Calculated results with some random noise added

α-Al2O3, 1NN complex of one La atom in place of a host Al atom with a vacant O site by approximate HSE06 → ε(+2/+1) above the valence band maximum 4.4 eV